Estimated by a model fitted to DFT

film of orthorhombic LaBO₃(101) on orthorhombic BaBr₂(100); ML-predicted r2SCAN+rVV10; interfacial work of separation 0.8 J m-2
Fddd RuAl2(001) on F-43m ZnSe(111)B; ML-predicted r2SCAN+rVV10; interfacial work of separation 1.08 J m-2
film of cubic Yb(100) on δ-TaNi₃(001); ML-predicted r2SCAN+rVV10; interfacial work of separation 3.03 J m-2
film of rock-salt NbN(100) on cubic AlAs(100); ML-predicted r2SCAN+rVV10 (remark: this method failed a lab check: work of separation); interfacial work of separation 1.29 J m-2
film of B2 HoHg(100) on t-HfO₂(100); ML-predicted r2SCAN+rVV10 (remark: this method failed a lab check: work of separation); interfacial work of separation 2.09 J m-2
Pm-3m Pd3Sn(100) on F-43m CuBr(100); ML-predicted r2SCAN+rVV10 (remark: this method failed a lab check: work of separation); interfacial work of separation 1.34 J m-2
film of cubic ZrO₂(110) on orthorhombic AlGaN₂(100) [wurtzite (11-20)]; ML-predicted r2SCAN+rVV10; interfacial work of separation 2.1 J m-2
P-3m1 La2O3(0001) on R-3c NdAlO3(0001); ML-predicted r2SCAN+rVV10; interfacial work of separation 1.5 J m-2
film of orthorhombic TiGe₂(010) on body-centered cubic K(111); ML-predicted r2SCAN+rVV10; interfacial work of separation 1.05 J m-2
film of hexagonal Mg(10-11) on MgCu2-type YNi₂(100); ML-predicted r2SCAN+rVV10; interfacial work of separation 2.3 J m-2
film of trigonal SrMg₂Sb₂(0001) on wurtzite-derived Mg₂PN₃(100); ML-predicted r2SCAN+rVV10; interfacial work of separation 0.89 J m-2
film of cubic ZrRu(110) on body-centered cubic Ta(110); ML-predicted r2SCAN+rVV10; interfacial work of separation 5.28 J m-2
P63/mmc Dy(0001) on P63/mmc CuS(0001); ML-predicted r2SCAN+rVV10; interfacial work of separation 4.64 J m-2
Pm-3m Pd3Sn(110) on P63/mmc Pr(0001); ML-predicted r2SCAN+rVV10; interfacial work of separation 3.36 J m-2
film of cubic SrHg(110) on face-centered cubic Au(100); ML-predicted r2SCAN+rVV10; interfacial work of separation 2.3 J m-2
film of cubic TiN(100) on hexagonal Ta₄AlC₃(0001); ML-predicted r2SCAN+rVV10; interfacial work of separation 2.75 J m-2